Surrogate-model predictions

silicon, Pd on Si's site next to Zn on Si's site; ML-HSE06; Fermi-level-dependent binding energy at mid-gap 1.72 eV
monoclinic HfO2, P_O substitutional defect directly beside the N_i defect; estimated HSE06; energy released by the reaction P_O(+5) + N_i(+1) → P_O–N_i(+6) 1.29 eV
monoclinic ZrO2 (P21/c), nearest-neighbor pair of a Zr vacancy and Ni at a Zr site; surrogate HSE06 (remark: shallow levels aren't counted); -4/-6 level relative to the VBM 2.59 eV
β-Si3N4, interstitial C immediately neighbouring one Ge atom in place of a host Si atom; ML-estimated HSE06 (remark: shallow levels aren't counted); transition level for -1/-2 relative to the VBM 3.87 eV
AlAs, Ar_int with charge 0, zinc-blende; ML-predicted HSE06; kinetic barrier to long-range diffusion 1.14 eV
rhombohedral LaAlO3, interstitial Cr atom and Mg on the La sublattice on neighbouring sites; ML-predicted HSE06; binding energy (positive if they attract) (Mg_La(-1) + Cr_i(+1) → Mg_La–Cr_i(0)) 1.03 eV
hafnon, HfSiO4, Mo on Hf's site next to Sr on Hf's site; ML-estimated HSE06 (remark: shallow levels aren't counted); +1/0 level, VBM-referenced 0.53 eV
zinc-blende GaAs, vacancy of Ga next to interstitial Ni; ML-estimated HSE06; complex binding energy, v_Ga(-1) + Ni_i(0) → v_Ga–Ni_i(-1) 1.77 eV
wurtzite AlN (P63mc), nearest-neighbor pair of a N_i interstitial and niobium replacing an aluminum atom; ML-estimated HSE06; pair binding energy for a Fermi level at the valence band's top -1.9 eV
cubic BN, nearest-neighbour pair of one Ga atom in place of a host B atom and interstitial F; ML-HSE06 (remark: shallow levels aren't counted); E(0/-1) − E_VBM 1.31 eV
ZnTe (F-43m), interstitial Pt diffusion, zinc-blende, charge 0; surrogate r2SCAN; activation energy for migration 0.52 eV
Cu2O (Pn-3m), +1 state of In_i, cuprite; ML-predicted HSE06; migration barrier 0.6 eV
diamond-cubic Ge, single C atom replacing Ge and the Ni_i defect side by side; ML-predicted HSE06; fixed-charge binding energy for C_Ge(0) + Ni_i(0) → C_Ge–Ni_i(0) 0.21 eV
wurtzite ZnO (P63mc), interstitial H next to interstitial Li; estimated HSE06; binding energy in the neutral charge state -0.32 eV
bixbyite In2O3 (Ia-3), C_O-Ca_In pair; ML-predicted HSE06; complex binding energy, C_O(+6) + Ca_In(-1) → C_O–Ca_In(+5) 3.18 eV
alpha-quartz SiO2, P_Si substitutional defect as a nearest neighbour of an interstitial Na atom; estimated HSE06; binding energy of the pair in charge state 0 1.98 eV
orthorhombic Si2N2O, Ag on Si's site next to P on O's site; ML-predicted HSE06; binding energy when E_F lies at the valence band's top 5.69 eV
wurtzite GaN, Sn in place of one Ga atom beside Hf in place of one Ga atom; estimated HSE06 (remark: shallow levels aren't counted); transition level above valence band (+2/+1) 3.09 eV
BeO (P63mc), sulfur migration by the vacancy mechanism, wurtzite, on O's site, paired with a vacancy of O, charge 0; ML-r2SCAN; migration energy 5.62 eV
rock-salt TiC, Re_C–V_C pair; ML-r2SCAN; migration barrier 4.89 eV
fluorite CaF2, Se substituting for F adjacent to the F_i defect; estimated HSE06 (remark: shallow levels aren't counted); location of ε(+2/+1) above the valence band edge 2.55 eV
4H-SiC, Hf_i(+2); surrogate HSE06; migration barrier 2.25 eV
alpha-SnO (P4/nmm), substitutional Ag on the Sn site and P substituting for O side by side; ML-predicted HSE06; binding energy (positive if they attract) (Fermi level at the valence band's top) 1.27 eV
Pt (Fm-3m), Hf migration by the vacancy mechanism, fcc, on Pt's site, paired with a vacancy of Pt; ML-predicted r2SCAN; activation energy for migration 1.46 eV